Surrogate-model predictions

{"formula": "P42/mnm RuO2(110) on P63/mmc C(0001)", "xc": "ML-estimated r2SCAN+rVV10", "work of separation [J/m2]": 0.41}
{"formula": "Im-3m Nb(111) on Cmcm Nb2B3(010)", "xc": "ML-estimated r2SCAN+rVV10", "work of separation [J/m2]": 4.26}
{"formula": "matlockite-type BaHCl(001) deposited on tetragonal GeO2(100)", "xc": "ML-estimated r2SCAN+rVV10", "work of separation [J/m2]": 0.56}
{"formula": "I-42d CuPN2(110) on R-3m Sb2Te3(0001)", "xc": "ML-estimated r2SCAN+rVV10", "work of separation [J/m2]": 0.46}